{"compound": "SrAl6Zn2O18", "space_group": "No. 14", "system": "neutral oxygen vacancy defect, O-rich", "method": "ML-DFT (r2SCAN)", "defect formation energy [eV]": 0.49}